Estimates, from a fitted model

# ML-estimated static dielectric constant ε_s; ML-estimated Young's modulus [gigapascals]; ML-estimated high-frequency relative permittivity; ML-estimated atomic volume [Å³]
Al<sub>0.87</sub>B<sub>0.13</sub>N is 9.7 320 4.2 10.1
B<sub>2</sub>NiSnO<sub>6</sub> is 8.5 230 3.5 9.4
Na<sub>3</sub>V<sub>7</sub>Fe<sub>6</sub>O<sub>28</sub> is 13.4 100 4.5 12.8
ordered Hf<sub>0.75</sub>Ti<sub>0.25</sub>O<sub>2</sub> is 26.1 250 4.7 11.3
K<sub>3</sub>V<sub>5</sub>S<sub>14</sub> is 10.2 32 6.2 22
KBiMoWO<sub>8</sub> is 25.0 72 4.7 14.4
TlFeCl<sub>3</sub> (space group Pm-3m) is 10.0 32 3.8 25
BaNbS<sub>2</sub>N is 43.1 90 8 21
KZn4BAs2O11 is 8.0 80 2.9 13.1
GaHoO<sub>3</sub> is 14.1 230 3.8 11.6
TaHfYO<sub>6</sub> is 22.6 220 4.4 12.3
Sr<sub>2</sub>LaNbO<sub>6</sub> is 32.7 150 4.3 14.8
Ti<sub>0.25</sub>Zr<sub>0.25</sub>Ru<sub>0.25</sub>Sn<sub>0.175</sub>Hf<sub>0.075</sub>O<sub>2</sub> (space group Pbcn) is 32.1 200 5.9 11.3
Tl<sub>0.92</sub>K<sub>0.08</sub>I is 19.7 20 6.0 39
Ba<sub>5</sub>V<sub>3</sub>P<sub>5</sub>O<sub>20</sub> is 8.7 90 2.9 14.6
Sr<sub>1.8</sub>Ca<sub>0.2</sub>TiO<sub>4</sub> is 47.6 190 4.4 13.4
LiCdF<sub>3</sub> is 11.1 75 2.2 11.7
Ca<sub>2</sub>MgSO<sub>6</sub> is 10.1 150 2.9 11.5
YTi<sub>2</sub>NbNi<sub>2</sub>O<sub>10</sub> is 22.6 210 5.0 11.0
KSr<sub>9</sub>Si<sub>6</sub>SbAs<sub>12</sub> is 14.7 63 8 28
ZrTa<sub>2</sub>NiO<sub>8</sub> is 26.1 230 4.9 11.4
YCu0.29Tl0.71Te2 is 21.8 51 9 31
ScTiTaO6 is 39.5 250 5.0 11.5
LaMnInF<sub>8</sub> is 9.3 72 2.3 13.9